Rough figures, taken from calculations and perturbed at random

At the approximate HSE level, O replacing N adjacent to O replacing N in 2H-AlN shows a binding energy (positive if they attract) (O_N(+1) + O_N(+1) → O_N–O_N(+2)) of -0.58 eV.
According to approximate HSE, Mo replacing W adjacent to an interstitial H atom in tungstenite (WS2) [No. 194] has a binding energy (positive if they attract) (Mo_W(0) + H_i(+1) → Mo_W–H_i(+1)) of -0.38 eV.
At the approximate HSE level, a Si-on-C antisite adjacent to an interstitial H atom in 4H-SiC shows a binding energy (positive if they attract) (Si_C(0) + H_i(-1) → Si_C–H_i(-1)) of 0.57 eV.
According to approximate HSE, N replacing O adjacent to an O-site vacancy in rock-salt MgO has a binding energy (positive if they attract) (N_O(-1) + v_O(+2) → N_O–v_O(+1)) of 1.75 eV.
According to approximate HSE, C replacing O adjacent to an interstitial Cu atom in alpha-quartz SiO2 has a binding energy (positive if they attract) (C_O(-2) + Cu_i(+1) → C_O–Cu_i(-1)) of 3.29 eV.
At the approximate HSE level, Be replacing Ga adjacent to Se replacing As in zinc-blende GaAs shows a binding energy (positive if they attract) (Be_Ga(-1) + Se_As(+1) → Be_Ga–Se_As(0)) of 0.34 eV.
According to approximate HSE, Bi on a lattice site adjacent to Sn on a lattice site in alpha-Ge has a binding energy (positive if they attract) (Fermi level at mid-gap) of 0.02 eV.
According to approximate HSE, P on Se's site next to a vacancy of Se in 2H-WSe2 [P63/mmc] has a binding energy (positive if they attract) (between neutral defects) of 0.46 eV.